Estimates for ideal, clean interfaces

LaMg (110) (Pm-3m) with a niobium (111) (Im-3m) overlayer by estimated r2SCAN+rVV10 → ideal work of separation 2.61 J m-2
KNdS2 (10-14) (R-3m) with a barium bismuthate (10-1) (C2/m) overlayer by estimated r2SCAN+rVV10 → ideal work of separation 1.12 J m-2
K(110) on Sr-ended SrHfO3(010) (orthorhombic perovskite structure) by estimated r2SCAN+rVV10 (remark: this method failed a lab check: a work of adhesion's change between two substrates) → ideal work of separation 0.36 J m-2
KPrTe2 (0001) (R-3m) with a BaMg2Sb2 (0001) (P-3m1) overlayer by estimated r2SCAN+rVV10 → ideal work of separation 0.42 J m-2